Surrogate-model predictions

Formula; Symmetry; Case; Functional; Result
HfO2; Pca21; F at a site normally held by O and Ag at a site normally held by Hf on neighbouring sites; surrogate HSE06; binding energy (attraction positive) for Ag_Hf(0) + F_O(+1) → Ag_Hf–F_O(+1) 0.6 eV
2H-WSe2; P63/mmc; N-on-Se substitution immediately neighbouring the Li_i defect; estimated HSE06; fixed-charge binding energy for N_Se(-1) + Li_i(+1) → N_Se–Li_i(0) 0.7 eV
cubic Sc2O3; Ia-3; complex of C substituting for O and interstitial Ni; estimated HSE06; complex binding energy, C_O(+4) + Ni_i(+2) → C_O–Ni_i(+6) -0.64 eV
wurtzite AlN; P63mc; Ge_Al-La_Al complex; ML-estimated HSE06; fixed-charge binding energy for Ge_Al(-1) + La_Al(0) → Ge_Al–La_Al(-1) 0.45 eV
HfSiO4; I41/amd; complex of an iron atom occupying a hafnium site and tungsten substituting for hafnium; ML-predicted HSE06; reaction energy gain for Fe_Hf(-1) + W_Hf(+2) → Fe_Hf–W_Hf(+1) 0.61 eV
zinc-blende AlAs; F-43m; first-neighbour pair formed by the Ag-on-Al substitution and the Cl_As substitutional defect; ML-HSE06; pair binding energy at total charge -2 0.96 eV
c-BAs; -; Mg on B's site next to a vacancy of B; ML-predicted HSE06; pair binding energy at total charge -3 -0.09 eV
rutile (TiO2); -; As_O-Ta_Ti pair; ML-estimated HSE06; binding energy of the +4 complex 0 eV
zinc-blende ZnSe; -; Si substituting for Zn immediately neighbouring a single Hf atom replacing Zn; ML-estimated HSE06; pair binding energy at total charge +2 0.44 eV
3C-SiC; -; nearest-neighbour configuration of S occupying one Si site and K on the C sublattice; ML-HSE06; energy gain upon K_C(-1) + S_Si(0) → K_C–S_Si(-1) 2.91 eV
β-Ga2O3; -; nearest-neighbour configuration of C at a site normally held by O and an extra O atom between lattice sites; estimated HSE06; fixed-charge binding energy (q = +4) 2.53 eV
monoclinic ZrO2; -; V_O-Cr_i complex; ML-HSE06; neutral binding energy 1.27 eV
3C-GaP; -; complex of the Mo-on-Ga substitution and the Cd_Ga substitutional defect at nearest-neighbour separation; surrogate HSE06; pair binding energy for a Fermi level at the valence band's top 0.71 eV
2H-MoS2; -; single Y atom replacing Mo adjacent to Y at a site normally held by Mo; ML-predicted HSE06; neutral complex dissociation energy 0.24 eV
zircon, ZrSiO4; -; F_O-La_Zr pair; ML-predicted HSE06; charge-conserving binding energy for F_O(+1) + La_Zr(-1) → F_O–La_Zr(0) 0.61 eV
wurtzite GaN; -; Y_Ga substitutional defect adjacent to the N_i defect; ML-HSE06; binding energy (attraction positive) for Y_Ga(0) + N_i(+1) → Y_Ga–N_i(+1) 0.03 eV
corundum (Al2O3); -; Sc substituting for Al in the first coordination shell of one C atom in place of a host Al atom; ML-predicted HSE06; binding energy with the Fermi level at the valence band's top 0.38 eV
CuAu-type InGaAs2; -; Al on Ga's site next to interstitial Ga, an ordered alloy; ML-estimated HSE06; binding energy (positive if they attract) (Fermi level at the conduction band's bottom) 0.17 eV
silicon; -; Cl at a Si site next to a Sn atom occupying a Si site; ML-HSE06; binding energy of the 0 complex 0.49 eV
MgO; Fm-3m; P on Mg's site next to Sc on Mg's site; ML-predicted HSE06; stabilization energy of the pair in P_Mg(-2) + Sc_Mg(0) + e⁻ → P_Mg–Sc_Mg(-3) 1.91 eV
2H-WS2; P63/mmc; nearest-neighbor pair of Fe replacing a W atom and Cd at a W site; ML-HSE06; pair binding energy for a Fermi level at the conduction band's bottom -1.09 eV
β-Si3N4; -; nearest-neighbour pair of a vacant Si site and interstitial Cr; ML-estimated HSE06; binding energy (positive if they attract) (v_Si(0) + Cr_i(+2) → v_Si–Cr_i(+2)) 4.57 eV
wurtzite ZnO; -; Ca-on-Zn substitution directly beside Si at a site normally held by O; estimated HSE06; binding energy of the pair in charge state +4 0.61 eV
zinc-blende CdTe; -; Br on Te's site next to Ca on Cd's site; surrogate HSE06; binding energy (attraction positive) for Br_Te(+1) + Ca_Cd(0) → Br_Te–Ca_Cd(+1) 0.28 eV